Estimates, from a fitted model

# ML-estimated tensile modulus [GPa]; ML-estimated formation enthalpy [eV/atom]
Ti0.9Nb0.1C (Fm-3m, No. 225) is 469 -0.96
EuSi (europium monosilicide) is 90 -0.72
Ag2O0.95Se0.05 is 24.4 -0.18
Ta0.54Co0.3589N0.0111Ga0.09 is 240 -0.29
C3 Cr1 Hf1 Zr1 is 393 -0.73
Ag3AlF6 (silver hexafluoroaluminate) is 49.3 -2.23
V3Cu is 203 0.00
Si0.3O0.7 is 89 -3.04
Co2 Mn1 P4 is 234 -0.49
Si2 Sn1 Ti3 is 207 -0.67
Hf2 O1 Sn1 (P63/mmc, No. 194) is 141 -1.56
GaCo3N is 239 -0.25
Fm-3m Hf0.8W0.2C is 456 -0.90
Al7 Fe5 Sm1 is 196 -0.34
Cd3 Hg2 is 46.3 -0.04
Fe0.25In0.75 is 117 -0.02